Estimates, from a fitted model

# ML-estimated formation enthalpy [eV per atom]; ML-estimated bulk modulus [GPa]
Ho₂Nb₃N₄: -1.46 219
Sr₁₁Ni₄Sb₉: -0.94 42.6
YErF₆: -4.41 85
Al₅H₉: 0.01 26.4
MgH₂Br₂O: -1.49 20.9
Cs₂Se: -1.32 13.8
KSbH4: -0.06 9.8
In2Ir: -0.27 123
GaSbGeTe₄: -0.27 30.7
Mg₃O₂: -2.33 114
HfMg₂: -0.01 64
Al₂Cu₀.₄₉Ni₀.₅₁O₄: -2.78 200
Nd2Ge2S7: -1.36 48.9
Bi3As: 0.00 37.5
FeSb: -0.08 84
WS₃: -0.53 27.6
CuTcS₄ (space group I4₁/a): -0.44 73
NiBr₃: -0.56 20.2
O₅S₂: -1.18 9.2
Cu₆Sb₄S₉: -0.29 48.4
NCl₃: 0.09 6.8
RbP2AgO6: -2.17 35.0
MnCoO2: -1.67 158
S₂SiH₄O₁₀: -1.62 31.6
SiIN: -0.83 30.3
Hf₃NbP₂: -1.13 173
Mg(NO₃)₂: -0.97 28.0
Gd2Pd7: -0.79 142
Ti₂Pb: -0.22 105
Sm2Nb2Sb2S11: -1.17 53
GeH₄S₂O₁₀: -1.42 33.3
Ti₂Tl: -0.10 104